At the ML-HSE06 level, LuAg2SbS4 [P2/c, No. 13] shows a predicted Eg of 1.23 eV.
According to ML-r²SCAN+rVV10, a film of CuZn(110) on Al-terminated V2AlC(0001) (remark: this method failed a lab check) has a W_sep of 2.87 J/m2.
At the ML-r²SCAN level, crystalline MoN on amorphous HfSiO4 (remark: a learned potential made the glass) shows a rigid work of separation of 1.39 J/m2.
At the ML-r²SCAN with HSE06 band edges level, Ca-site Tm (Tm_Ca) in Ca2BiPO6 [Cmc21, No. 36] (remark: further charges may be stable; 4f levels left out) shows a trap level Et − Ev (1+/0) of 3.80 eV.
According to ML-RPBE, the (0 1 0) surface plane of Nb12Ge3Sb [Cmmm, No. 65] has a RPBE-calculated hydrogen adsorption energy ΔE_H* of -0.81 eV.
At the ML model of a dielectric-dependent hybrid + SOC level, KNb0.25Sb0.75O3/Sr0.5Ca0.5Zr0.25Sn0.75O3 on CaTiO3(001) (remark: this method failed a lab check) shows a conduction band lineup (Sr0.5Ca0.5Zr0.25Sn0.75O3 measured from KNb0.25Sb0.75O3) of 2.12 eV.
According to ML-r²SCAN and r²SCAN+rVV10, Cs3Nb2S11 [P21/c, No. 14] has an optical permittivity ε_opt of 4.55.
According to ML-r²SCAN and r²SCAN+rVV10, ZnP [Pbca, No. 61] has a static dielectric constant κ of 17.8.
According to ML-r²SCAN+rVV10, Ca(OH)2 (2L) (remark: this method failed a lab check) has a work of separation W_sep of 0.461 J/m2.
According to ML-r²SCAN+rVV10, amorphous W53In8S19Te20 (remark: a learned potential made the glass) has a formation energy of 0.06 eV per atom.
At the ML-r²SCAN+U level, KV(HPO3)2 [Cmc21] (remark: without LO-TO splitting) shows a maximum zone-center phonon frequency (no LO-TO splitting) of 2593 cm^-1.
According to ML-r²SCAN, RbScCr2O8 [P-3m1, No. 164] has a mh* of 3.15 m0.
According to ML-r²SCAN+rVV10, the Co(10-10)/1L-antimonene contact has an unrelaxed W_sep of 2.33 J/m2.
According to ML-r²SCAN, the (1 1 0) surface plane of Cd2Sn3O8 [P4332, No. 212] has a surface energy per unit area of 1.17 J/m2.
At the ML-r²SCAN+U level, Zn3Mn3(AsO4)4 [P21/c, No. 14] shows an effective mass of electrons of 0.39 m0.
At the ML-r²SCAN with HSE06's shift level, Si0.92Al0.08O1.001N0.64 glass (remark: a learned potential made the glass; this method failed a lab check) shows a predicted Tauc band gap of 5.39 eV.
At the ML-r²SCAN with HSE06's shift level, 38.8Ta2O5–50.7SiO2–10.4B2O3 glass (mol%) (remark: a learned potential made the glass; this method failed a lab check) shows a predicted Tauc band gap of 5.01 eV.
At the ML-r²SCAN+rVV10 level, 55.1SnO2–23.2In2O3–14.5Al2O3–7.2Ga2O3 glass (mol%) (remark: a learned potential made the glass) shows an elastic modulus (E) of 125 GPa.
At the ML-r²SCAN+rVV10 level, C5H6LiN3O3 [P21/c, No. 14] shows a mh* of 8.7 m0.
According to ML-r²SCAN, Ca3ScPd4 [P4/mmm, No. 123] has a bulk modulus K of 69 GPa.
According to ML-r²SCAN, the (1 1 1) surface plane of ZrCr2 [Fd-3m, No. 227] has a work function Φ of 3.18 eV.
At the ML-r²SCAN with HSE06 band edges level, Sb vacancy in CdSiSb2 [I-42d] (in the growth that favours it most) (remark: further charges may be stable) shows a midgap formation energy of 1.59 eV.
At the ML-r²SCAN level, Ba2Nb2O7 [P-6m2, No. 187] shows a static dielectric constant κ of 56.9.
According to ML-HSE06, Rb3(CO3)F [P63/m] has an optical permittivity ε_opt of 2.18.
At the ML-r²SCAN level, the (20-21) surface of HfCuZn [P-62m] shows a work function Φ of 4.15 eV.
According to ML-r²SCAN, Ga and Sb on each other's sites in Zr5GaSb3 [P63/mcm] (charge: 0) has a formation energy of a pair of neighbouring anti-site defects of 1.17 eV.
At the ML-r²SCANh level, AlGeTe3As5 [Pmmn, No. 59] shows a predicted Eg of 0.34 eV.
According to ML-r²SCAN+rVV10, C7H5AgN2 [P21/c, No. 14] has a bulk modulus K of 21.1 GPa.
At the ML-r²SCAN level, the AlGaAs2(001)/ScPd2Ga interface shows an energy per unit interface area of 0.55 J/m2.
According to ML-r²SCAN, SrLa6Ge6Os [P63, No. 173] has a ΔEf of -0.83 eV per atom.
At the ML-r²SCAN level, 78.8SiO2–21.2Bi2O3 glass (mol%) (remark: a learned potential made the glass) shows a DC dielectric constant of 9.1.
At the ML-HSE06 + SOC level, GaAs/AlAs0.5P0.5 on Al0.0625Ga0.9375As(001) (remark: this method failed a lab check) shows a valence band lineup (GaAs measured from AlAs0.5P0.5) of 0.75 eV.